tetragonal Li2CuVSe4 in P-42m, No. 111
functional: ML-HSE06 hybrid DFT
estimated band gap: 1.99 eV

monoclinic C15AsN16 in C2/m, No. 12
functional: ML-HSE06+D3
estimated band gap: 0.70 eV

orthorhombic SnGa2Te4 in Cccm, No. 66
functional: ML-GW (G0W0@r2SCAN)
estimated band gap: 1.15 eV

tetragonal TbBi2O4Cl in P4/mmm, No. 123
functional: ML-HSE06 hybrid DFT
remark: 4f levels left out
estimated band gap: 2.38 eV

Na3CaBeAs2P in R3
functional: ML-HSE06 hybrid DFT
estimated band gap: 1.11 eV

triclinic Y8Cu7MgO20 in P1, No. 1
functional: ML-HSE06 hybrid DFT
estimated band gap: 3.12 eV

orthorhombic LaPd3BP in Cmcm, No. 63
functional: ML-HSE06 hybrid DFT
estimated band gap: 0.00 eV

trigonal In2Ti4N3 in P-3m1, No. 164
functional: ML-HSE06 hybrid DFT
estimated band gap: 0.00 eV

monoclinic ordered Mg0.125Hg0.875Te0.5SeS0.5 in Cm, No. 8
functional: ML-HSE06 hybrid DFT
estimated band gap: 1.30 eV

orthorhombic ordered La2LuTe1.5Se0.5S in Cmm2, No. 35
functional: ML-HSE06 hybrid DFT
estimated band gap: 0.00 eV

triclinic C4H6CoN14 in P-1, No. 2
functional: ML-HSE06 hybrid DFT
estimated band gap: 3.43 eV

Mg2GeSnP4 in I-4
functional: ML-GW (G0W0@r2SCAN)
estimated band gap: 2.51 eV

orthorhombic Li4Sm3Y3Se5N6 in Imm2, No. 44
functional: ML-HSE06 hybrid DFT
remark: 4f levels left out
estimated band gap: 1.57 eV

orthorhombic YTlIn2O6 in Fmm2, No. 42
functional: ML-G0W0 with spin-orbit coupling
estimated band gap: 2.40 eV

hexagonal Ca2Cu9Au in P-6m2, No. 187
functional: ML-HSE06+D3
estimated band gap: 0.00 eV

Ag6Sn2Se5S2 in R-3
functional: ML-HSE06 hybrid DFT
estimated band gap: 0.82 eV